Surrogate-model predictions for known or invented materials

When tantalum aluminum zirconium oxide glass (Ta0.47Al0.31Zr0.22O2.08) is calculated with ML-r2SCAN+rVV10 (remark: a learned potential made the glass), the E-modulus is 113 GPa.
We ran ML-r2SCAN+rVV10 on Se-Sb-Te-Ga glass (26 at.% Sb, 23 at.% Te and 12 at.% Ga, balance Se) (remark: a learned potential made the glass) and found that its E-modulus is 22 GPa.
We ran ML-DFT (r2SCAN) on amorphous Co72B25Sc3 (remark: a learned potential made the glass; the modulus is about 15% above a fully relaxed glass's) and found that its E-modulus is 185 GPa.
When zirconium titanium yttrium silicon oxide glass (Zr0.34Ti0.24Y0.22Si0.2O1.89) is calculated with ML-r2SCAN+rVV10 (remark: a learned potential made the glass), the E-modulus is 114 GPa.
We ran ML-r2SCAN+rVV10 on hafnium lanthanum silicon oxide glass (Hf0.42La0.39Si0.19O1.805) (remark: a learned potential made the glass) and found that its E-modulus is 99 GPa.
We ran ML-r2SCAN+rVV10 on tantalum yttrium aluminum oxide glass (Ta0.75Y0.17Al0.08O2.25) (remark: a learned potential made the glass) and found that its E-modulus is 96 GPa.
We ran ML-r2SCAN+rVV10 on amorphous P82Fe18 oxide (remark: a learned potential made the glass) and found that its E-modulus is 58 GPa.
We ran ML-r2SCAN+rVV10 on magnesium zirconium barium oxide glass (Mg0.47Zr0.32Ba0.21O1.32) (remark: a learned potential made the glass) and found that its E-modulus is 93 GPa.
When aluminum yttrium silicon oxide glass (Al0.5Y0.29Si0.21O1.605) is calculated with ML-r2SCAN+rVV10 (remark: a learned potential made the glass), the E-modulus is 113 GPa.
When B-Ta-Mo glass (22 at.% Ta and 5 at.% Mo, balance B, density 1.881 g/cm³) is calculated with ML-r2SCAN+rVV10 (remark: a learned potential made the glass), the E-modulus is 229 GPa.
When titanium niobium oxide glass (Ti0.83Nb0.17O2.085) is calculated with ML-r2SCAN+rVV10 (remark: a learned potential made the glass), the E-modulus is 114 GPa.
When B-H-Zr-N glass (36 at.% H, 10 at.% Zr and 5 at.% N, balance B, density 2.484 g/cm³) is calculated with ML-r2SCAN+rVV10 (remark: a learned potential made the glass), the E-modulus is 300 GPa.
We ran ML-r2SCAN+rVV10 on amorphous Si43C24N23B10 at 2.613 g/cm³ (remark: a learned potential made the glass) and found that its E-modulus is 229 GPa.
When non-crystalline Fe-B-Nb (29 at.% B and 7 at.% Nb, balance Fe) is calculated with ML-DFT (r2SCAN) (remark: a learned potential made the glass; the modulus is about 15% above a fully relaxed glass's), the E-modulus is 197 GPa.
We ran ML-r2SCAN+rVV10 on tantalum silicon oxide glass (Ta0.85Si0.15O2.425) (remark: a learned potential made the glass) and found that its E-modulus is 87 GPa.
We ran ML-r2SCAN+rVV10 on amorphous Sn7Te93 (remark: a learned potential made the glass) and found that its E-modulus is 21 GPa.
We ran ML-r2SCAN+rVV10 on SiYON glass (31 at.% Si, 5.9 at.% Y, 47.3 at.% O and 15.8 at.% N) (remark: a learned potential made the glass) and found that its E-modulus is 106 GPa.
We ran ML-r2SCAN+rVV10 on amorphous Hf47Si44Y5Sr4 oxide (remark: a learned potential made the glass) and found that its E-modulus is 96 GPa.
When lutetium zinc gallium magnesium oxide glass (Lu0.48Zn0.3Ga0.16Mg0.06O1.32) is calculated with ML-r2SCAN+rVV10 (remark: a learned potential made the glass), the E-modulus is 107 GPa.
We ran ML-r2SCAN+rVV10 on Zr-As-S glass (27 at.% As and 17 at.% S, balance Zr) (remark: a learned potential made the glass) and found that its E-modulus is 111 GPa.
We ran ML-r2SCAN+rVV10 on amorphous Al62As38 oxide (remark: a learned potential made the glass) and found that its E-modulus is 109 GPa.
When Zr-Te-Se glass (25 at.% Te and 23 at.% Se, balance Zr) is calculated with ML-r2SCAN+rVV10 (remark: a learned potential made the glass), the E-modulus is 66 GPa.
When Ta-Ge-Se glass (10 at.% Ge and 4 at.% Se, balance Ta) is calculated with ML-r2SCAN+rVV10 (remark: a learned potential made the glass), the E-modulus is 147 GPa.
We ran ML-DFT (r2SCAN) on non-crystalline Fe-Ge-B (12 at.% Ge and 9 at.% B, balance Fe) (remark: a learned potential made the glass; the modulus is about 15% above a fully relaxed glass's) and found that its E-modulus is 140 GPa.
We ran ML-r2SCAN+rVV10 on amorphous Si92B4Mg4 oxynitride with 39% N (remark: a learned potential made the glass) and found that its E-modulus is 132 GPa.
We ran ML-r2SCAN+rVV10 on aluminum silicon lanthanum scandium oxide glass (Al0.7Si0.13La0.11Sc0.06O1.565) (remark: a learned potential made the glass) and found that its E-modulus is 122 GPa.
We ran ML-r2SCAN+rVV10 on Sr-Se-Sb glass (12 at.% Se and 7 at.% Sb, balance Sr) (remark: a learned potential made the glass) and found that its E-modulus is 20 GPa.
When amorphous Nb50Y26Ta24 oxide is calculated with ML-r2SCAN+rVV10 (remark: a learned potential made the glass), the E-modulus is 85 GPa.
When C-La-H glass (32 at.% La and 29 at.% H, balance C, density 2.269 g/cm³) is calculated with ML-r2SCAN+rVV10 (remark: a learned potential made the glass), the E-modulus is 83 GPa.
We ran ML-DFT (r2SCAN) on non-crystalline Ta-Ni-P-B (32 at.% Ni, 22 at.% P and 8 at.% B, balance Ta) (remark: a learned potential made the glass; the modulus is about 15% above a fully relaxed glass's) and found that its E-modulus is 180 GPa.
We ran ML-r2SCAN+rVV10 on amorphous Si73N27 at 2.250 g/cm³ (remark: a learned potential made the glass) and found that its E-modulus is 124 GPa.
When non-crystalline Ni-W-P (10 at.% W and 6 at.% P, balance Ni) is calculated with ML-DFT (r2SCAN) (remark: a learned potential made the glass; the modulus is about 15% above a fully relaxed glass's), the E-modulus is 135 GPa.